Machine-learning estimates, not calculations

estimated r²SCAN+rVV10 run on hexagonal YCu5(10-10) deposited on cubic Mo3Si(100) finished: work of separation W_sep = 3.51 J/m^2
estimated r²SCAN+rVV10 run on chalcopyrite MgGeAs2(001) deposited on loellingite FeAs2(101) finished: work of separation W_sep = 1.87 J/m^2
estimated r²SCAN+rVV10 run on I41md NbP(101) on I41/amd HfSiO4(100) (remark: this method failed a lab check: work of separation) finished: work of separation W_sep = 1.42 J/m^2
estimated r²SCAN+rVV10 run on rutile-type IrO2(110) deposited on rhombohedral RbIO3(11-20) (remark: this method failed a lab check: work of separation) finished: work of separation W_sep = 1.86 J/m^2
estimated r²SCAN+rVV10 run on Fm-3m Pt(111) on F-43m CdSe(111)A (remark: this method failed a lab check: work of separation) finished: work of separation W_sep = 1.89 J/m^2
estimated r²SCAN+rVV10 run on β-Co(100) deposited on monoclinic LuNbO4(110) (remark: this method failed a lab check: work of separation) finished: work of separation W_sep = 1.03 J/m^2
estimated r²SCAN+rVV10 run on tetragonal PbClF(001) deposited on tetragonal SnF4(001) finished: work of separation W_sep = 0.29 J/m^2
estimated r²SCAN+rVV10 run on Ta(110)/LiGaO2(010) (remark: this method failed a lab check: a work of adhesion's change between two substrates) finished: work of separation W_sep = 2.6 J/m^2
estimated r²SCAN+rVV10 run on Ti(0001)/TiAl-terminated Ti3AlC(111) (remark: this method has passed no lab check, and failed one on pairs that react) finished: work of separation W_sep = 4.26 J/m^2
estimated r²SCAN+rVV10 run on rhombohedral Ti2O3(11-20) deposited on body-centered cubic Na(110) finished: work of separation W_sep = 0.73 J/m^2
estimated r²SCAN+rVV10 run on RuAl(110)/B-terminated Mo2B(001) (remark: this method has passed no lab check, and failed one on pairs that react) finished: work of separation W_sep = 4.48 J/m^2
estimated r²SCAN+rVV10 run on cubic PtSn2(110) deposited on cubic CdTe(110) (remark: this method failed a lab check: work of separation) finished: work of separation W_sep = 0.71 J/m^2